None of the values below was calculated or measured; each is a machine-learned estimate of what the named method would yield. Some random noise has been added.

Within estimated r2SCAN, the interfacial work of separation (both surfaces relaxed, impurity retained by the one that binds it more strongly) for Au(111) in contact with TiSi(001) (FeB structure) across an interface containing B at a coverage of 1 ML (remark: not checked against measurements) comes to 1.1 J/m².
What does estimated HSE06 give for the incremental interstitial binding energy of the complex formed when a single Co interstitial joins the As2V cluster in Ge (remark: all defects neutral)? 3.4 eV.
Estimated r2SCAN predicts the interfacial dopant segregation energy for the amorphous Ti0.8B0.2O1.63N0.18/SiGe(001) heterointerface hosting Sn occupying one Si site (remark: an idealized interface; a learned potential made the glass) to be 0.0 eV.
As for Zn at a site normally held by Si at the interface that Si(111) forms with Pt2Ga3 (remark: an idealized interface), the segregation energy per atom (most stable interface position minus a position inside the semiconductor) with estimated r2SCAN comes out at -1.9 eV.
With estimated HSE06, the binding energy (neutral pair relative to its separate neutral parts, positive if bound) for a single S atom replacing Si paired with interstitial vanadium at nearest-neighbour distance in SiGe (F-43m) is 1.0 eV.
Within the estimated HSE06 approximation, the defect-pair binding energy (all species neutral, positive for attraction) for one Fe atom in place of a host Ga atom and one Mo atom in an interstitial position in adjacent positions in the β-Ga2O3 lattice takes the value 2.87 eV.
Q: What is the estimated r2SCAN interface segregation energy for interstitial Na placed at the Pb-on-Si(001) interface (remark: an idealized interface)? A: -2.59 eV.
Checked the estimated HSE06 pairwise binding energy for the N_C substitutional defect as a nearest neighbour of the Be_Si substitutional defect in 3C-SiC (remark: all defects neutral) and got 3.06 eV.
For the B monovacancy as a nearest neighbour of the Sn_B substitutional defect in bulk hexagonal BN, the estimated HSE06 binding energy (energy released when two neutral defects form a neutral pair) is 6.64 eV.
Checked the estimated r2SCAN relaxed work of adhesion for a layer of Al3Sc(111) on a substrate of VSi-ended A15-type V3Si(001) with 1.1e15 atoms/cm² of F sandwiched between them (remark: not checked against measurements) and got about 0.90 J/m².
Turning to a single Pt interstitial trapped by a complex of one vacancy and three Zn on adjoining lattice sites in silicon (remark: all defects neutral), the estimated HSE06 interstitial trapping energy amounts to about 2.5 eV.
Our estimated HSE06 estimate of the neutral-state binding energy for the nearest-neighbour pair of substitutional Bi on the Si site and a single Cu interstitial in silicon is 0.4 eV.
Estimated HSE06 puts the pairing energy (isolated neutral defects minus neutral pair, positive if bound) for a complex of a single Ti interstitial and interstitial Al at nearest-neighbour separation in zinc-blende CdTe at 1.3 eV.
Entry for the Cu3Au(111)/IrO2(101) (rutile structure) boundary decorated with 11.2 Al atoms per square nanometre (remark: not checked against measurements): estimated r2SCAN separation energy per unit area (after relaxation, impurity kept on the side that minimizes the energy) = 2.66 J/m².
We consider one N atom in an interstitial position at the buried interface of CoSi2-covered Ge(110) (remark: an idealized interface), for which the estimated r2SCAN interface segregation energy is about -1.68 eV.
At the estimated HSE06 level, the defect-defect binding energy for the vanadium interstitial and O substituting for Si in adjacent positions in the SiGe lattice (remark: all defects neutral) is about 3.0 eV.
The estimated HSE06 prediction for the neutral-state binding energy of the Li-on-Ge substitution adjacent to the Ba_Ge substitutional defect in SiGe is 1.68 eV.
